Machine-learning estimates for known or invented materials (not calculations)

We ran ML-HSE06 on Sn₂MoF₁₁ (Ibam, no. 72) and found that its predicted bandgap is 2.5 eV.
When Sn₁₆PtCa₁₅O₄₈ (P1, no. 1) is calculated with ML-HSE06, the predicted bandgap is 2.6 eV.